Surrogate-model predictions

Na(110) [Im-3m] with a Nb5Si3(101) [I4/mcm] overlayer by surrogate r2SCAN+rVV10 => interfacial work of separation 1.28 J/m2
P63/mmc AuSn(10-11) on Pm-3m TiRe(100) by surrogate r2SCAN+rVV10 => interfacial work of separation 3.71 J/m2